Estimated by a model fitted to DFT

At the ML-predicted r2SCAN level, P_i [+1] in Al2O3 (corundum) shows a long-range migration barrier of 1.92 eV.
At the ML-estimated HSE06 level, a Nb atom occupying a Be site beside In in place of one Be atom in wurtzite BeO shows a binding energy (positive if they attract) (In_Be(+1) + Nb_Be(0) → In_Be–Nb_Be(+1)) of 0.58 eV.
At the estimated HSE06 level, a Zr_La substitution beside Ag at a La site in hexagonal La2O3 [P-3m1] shows a Fermi-level-dependent binding energy at the conduction band's bottom of 0.2 eV.
At the ML-estimated HSE06 level, Se on Si's site next to interstitial F in 4H-SiC shows a binding energy, neutral complex from neutral partners of 3.08 eV.
According to ML-estimated HSE06, a complex of Al replacing an In atom and Be at an In site in bixbyite In2O3 (remark: shallow levels aren't counted) has a transition level for +1/0 relative to the VBM of 0.99 eV.
According to surrogate r2SCAN, Fe on the Ti site paired with a Ti vacancy [0] in TiO2 (anatase) has a migration barrier of 2.31 eV.
At the surrogate HSE06 level, Ba on Hf's site next to interstitial O in monoclinic HfO2 shows a binding energy of the neutral pair of 1.6 eV.
At the ML-estimated r2SCAN level, the Si interstitial, q = 0 in zinc-blende CdTe shows a migration enthalpy of 0.52 eV.
According to ML-predicted HSE06, the nearest-neighbour configuration of a single N interstitial and Mg at a site normally held by Ga in zinc-blende GaAs [F-43m] (remark: shallow levels aren't counted) has a E_C − ε(0/-1) of 0.64 eV.
According to estimated HSE06, the O_i defect and a vacancy on the Ga sublattice side by side in beta-Ga2O3 [C2/m] (remark: shallow levels aren't counted) has a transition level above valence band (+2/+1) of 1.04 eV.
According to ML-predicted HSE06, one S atom in place of a host O atom with Ti occupying one Mg site as its nearest neighbour in rock-salt MgO has an energy released by the reaction S_O(0) + Ti_Mg(0) → S_O–Ti_Mg(0) of 0.45 eV.
According to ML-estimated HSE06, the Mn_Ge-Fe_i pair in alpha-quartz GeO2 has a binding energy with the Fermi level at the host's own trapped hole's level of -1.28 eV.